Estimated by a model fitted to DFT

With ML-r2SCAN+rVV10, we obtain for Pmmn Ag3Sn(021) on Pnnm RuSb2(010) (remark: this method failed a lab check: work of separation) an ideal work of separation of 1.33 J/m².
Calculations on P6/mmm CoSn(10-10) on Fm-3m KCl(100) with ML-r2SCAN+rVV10 (remark: this method failed a lab check: work of separation) yield an ideal work of separation of 0.37 J/m².
Calculations on P63/mmc InSe(0001) on Pnma Ca2GeO4(100) with ML-r2SCAN+rVV10 yield an ideal work of separation of 0.36 J/m².
With ML-r2SCAN+rVV10, we obtain for the tetragonal MoO2(100)/Rb2O(111) interface (remark: this method failed a lab check: work of separation) an ideal work of separation of 0.72 J/m².
With ML-r2SCAN+rVV10, we obtain for Al(111)/NbC(001) (remark: this method has passed no lab check, and failed one on pairs that react) an ideal work of separation of 1.75 J/m².
Calculations on the NiSb2(010)/Ta5B6(010) interface with ML-r2SCAN+rVV10 yield an ideal work of separation of 2.35 J/m².
With ML-r2SCAN+rVV10, we obtain for the MnF2(100)/ScAlN2(010) [wurtzite (10-10)] interface an ideal work of separation of 2.28 J/m².
Calculations on the TaO2(100)/AlAsO4(01-12) interface with ML-r2SCAN+rVV10 (remark: this method failed a lab check: work of separation) yield an ideal work of separation of 1.84 J/m².
With ML-r2SCAN+rVV10, we obtain for the Cu3Al(001)/TlBr(110) interface (remark: this method failed a lab check: work of separation) an ideal work of separation of 0.72 J/m².
Calculations on the Ru(0001)/Co2MnAl(111) interface with ML-r2SCAN+rVV10 yield an ideal work of separation of 4.98 J/m².
With ML-r2SCAN+rVV10, we obtain for C2/m Ni3Sn4(001) on P-3m1 SrMg2Bi2(0001) (remark: this method failed a lab check: work of separation) an ideal work of separation of 1.01 J/m².
Calculations on W(110)/TiAl-terminated Ti3AlN(001) with ML-r2SCAN+rVV10 (remark: this method has passed no lab check, and failed one on pairs that react) yield an ideal work of separation of 4.19 J/m².